V(110) with a HfC(100) overlayer
functional: ML-r²SCAN+rVV10
remark: this method failed a lab check
work of separation: 3.72 J/m²

Ca4As2O(001) with a ZnSe(110) overlayer
functional: ML-r²SCAN+rVV10
remark: this method failed a lab check
work of separation: 0.62 J/m²

PbTe(100) with a Na2HgO2(110) overlayer
functional: ML-r²SCAN+rVV10
remark: this method failed a lab check
work of separation: 0.43 J/m²

P63/mmc AuSn(10-10) on F-43m InP(100)
functional: ML-r²SCAN+rVV10
remark: this method failed a lab check
work of separation: 1.33 J/m²

La2Pd2O5(110) with a Ti(0001) overlayer
functional: ML-r²SCAN+rVV10
remark: this method failed a lab check
work of separation: 4.93 J/m²

P4bm Ba2TiSi2O8(110) on P-3m1 MgO2H2(0001)
functional: ML-r²SCAN+rVV10
remark: this method failed a lab check
work of separation: 0.70 J/m²

Pn-3m SiC2N4(110) on R-3m RbLaO2(10-14), fit 2
functional: ML-r²SCAN+rVV10
remark: this method failed a lab check
work of separation: 0.31 J/m²

CaGa4O7(100) with a Pt(111) overlayer
functional: ML-r²SCAN+rVV10
remark: this method failed a lab check
work of separation: 1.86 J/m²

Mo(110) with a Sb2Te(0001) overlayer
functional: ML-r²SCAN+rVV10
remark: this method failed a lab check
work of separation: 1.99 J/m²

LiPd(10-10) with a Ni3Sn4(100) overlayer
functional: ML-r²SCAN+rVV10
remark: this method failed a lab check
work of separation: 2.86 J/m²

CdSiAs2(110) with a MgSe2(110) overlayer
functional: ML-r²SCAN+rVV10
remark: this method failed a lab check
work of separation: 0.85 J/m²

I-42m Ag2BaGeS4(100) on R-3m SrCN2(11-20)
functional: ML-r²SCAN+rVV10
remark: this method failed a lab check
work of separation: 0.56 J/m²

ScN(100) with a Sr2NBr(0001) overlayer
functional: ML-r²SCAN+rVV10
remark: this method failed a lab check
work of separation: 0.23 J/m²

CaMg2N2(0001) with a GdNbO4(010) overlayer
functional: ML-r²SCAN+rVV10
remark: this method failed a lab check
work of separation: 0.89 J/m²

TlInTe2(110) with a CrI3(0001) overlayer
functional: ML-r²SCAN+rVV10
remark: this method failed a lab check
work of separation: 0.21 J/m²

GdAlO3(001) with a MgO(100) overlayer
functional: ML-r²SCAN+rVV10
remark: this method failed a lab check
work of separation: 1.08 J/m²

hexagonal MoTe2(0001) with a TaVO5(100) overlayer
functional: ML-r²SCAN+rVV10
remark: this method failed a lab check
work of separation: 0.23 J/m²

ScPO4(100) with a Bi2Te3(0001) overlayer
functional: ML-r²SCAN+rVV10
remark: this method failed a lab check
work of separation: 0.27 J/m²

Pm-3m YPt3(110) on Ibam Ba2ZnSb2(011)
functional: ML-r²SCAN+rVV10
remark: this method failed a lab check
work of separation: 2.38 J/m²

RbHoSe2(0001) with a WO3(001) overlayer
functional: ML-r²SCAN+rVV10
remark: this method failed a lab check
work of separation: 0.54 J/m²

ZrIr3(100) with a TiC(100) overlayer
functional: ML-r²SCAN+rVV10
remark: this method failed a lab check
work of separation: 3.95 J/m²

Y3TaO7(100) with a BaPd(010) overlayer
functional: ML-r²SCAN+rVV10
remark: this method failed a lab check
work of separation: 1.19 J/m²

SrAl4O7(110) with a MoSi2(101) overlayer
functional: ML-r²SCAN+rVV10
remark: this method failed a lab check
work of separation: 1.55 J/m²

IrSb3(110) with a Zr3Ge(100) overlayer
functional: ML-r²SCAN+rVV10
remark: this method failed a lab check
work of separation: 3.25 J/m²